Surrogate-model predictions

[ML-r2SCAN+rVV10] Co(0001)/rock salt-type ZrC(110) (remark: this method has passed no lab check, and failed one on pairs that react): work of separation = 4.27 J/m²
[ML-r2SCAN+rVV10] Ibam Ti6Ge5(010) on Cmcm Nb2B3(010): work of separation = 3.96 J/m²
[ML-r2SCAN+rVV10] rhombohedral InSe(0001)/NaHoS₂(10-11) interface: work of separation = 0.24 J/m²
[ML-r2SCAN+rVV10] LaMg₃(100)/Bi(01-12) interface: work of separation = 1.69 J/m²
[ML-r2SCAN+rVV10] NbRh₃(110)/ZnSe(110) interface (remark: this method failed a lab check: work of separation): work of separation = 2.67 J/m²
[ML-r2SCAN+rVV10] K₂O(111)/BeTe(111)B interface: work of separation = 1.29 J/m²
[ML-r2SCAN+rVV10] BaSrTi₂O₆(100) [perovskite (110)]/Si(110) interface: work of separation = 1.88 J/m²
[ML-r2SCAN+rVV10] Ti₂AlC(0001)/cubic GeTe(100) interface (remark: this method failed a lab check: work of separation): work of separation = 3.31 J/m²